Machine-learning estimates, not calculations

compound  theory  remark  work of separation [J/m²]
K₂Se₃(100) on ZrSe₃(001)  surrogate r²SCAN+rVV10  -  0.25
Li₃Sb(111) on SrAgP(101̄0)  surrogate r²SCAN+rVV10  -  0.94
MoGe₂(001) on Ir(111)  surrogate r²SCAN+rVV10  -  4.27
LaPd₃(111) on Pt(111)  surrogate r²SCAN+rVV10  -  3.43
TmIn₃(110) on Sn(100)  surrogate r²SCAN+rVV10  -  1.45
GaP(100) on Cs₂TeBr₆(111)  surrogate r²SCAN+rVV10  -  0.24
Co(0001) in contact with ilmenite-structured MgTiO₃(101̄4)  surrogate r²SCAN+rVV10  this method failed a lab check: a work of adhesion's change between two substrates  1.21
Pm-3m TaIr3(110) on I4/mmm WSi2(001)  surrogate r²SCAN+rVV10  -  5.18